# Surrogate-model predictions for materials that may not exist

Calculations on a Ti5Al2C3 (0001) contact on Al2AsP (100) (P-4m2) [zincblende (110)] with ML-r2SCAN+rVV10 with HSE06 band edges (remark: this method failed a lab check) yield an electron barrier of 0.4 eV.